# Values estimated by a neural network for known or invented materials (not simulated directly)

a-Hf62N32Ta6 (ρ = 2.603 g/cm³) was studied in ML-r2SCAN+rVV10 (remark: a learned potential made the glass), where its per-atom formation energy equals -0.9 eV/atom.